Values estimated by a neural network for known or invented materials:

[ML-r²SCAN] Cu3Ga4Sr (C2/m): spectral extent of optical hyperbolicity = 0.000 eV